Estimates, from a fitted model

# ML-estimated room-temperature resistivity [μΩ cm]; ML-estimated enthalpy of formation [eV/atom]; ML-estimated isotropic shear modulus [GPa]
Er1 Mn6 Si6: 135 -0.43 120
Cr1 In2 N2: 148 -0.25 64
Fe2 Ho1 Ni2: 40.9 -0.24 46
Fd-3m LiCe2: 88 0.00 10
Ni1 Si1 Tb1: 87 -0.8 60
La2.14Yb2.14C0.66Si0.06: 171 -0.22 16
Ag1 C1 Dy1: 107 -0.28 56
Fe1 Sc1 Sn1: 167 -0.46 51
Zr0.95Hf0.05C0.87 (Fm-3m, #225): 46.1 -1.1 160
B2 C1 Ni2 Pt1: 65 -0.14 80
As2 Cu2 Tm1: 80 -0.67 40
Co4 Hf1 In8: 64 -0.13 52
In2 Ta1 (Pmn21, #31): 80 -0.02 50
Au1 Bi1 Ce1: 153 -0.78 32
Ag3P6Sn2Ti3: 93 -0.53 45
Ge1 Zn1: 24.4 0.01 36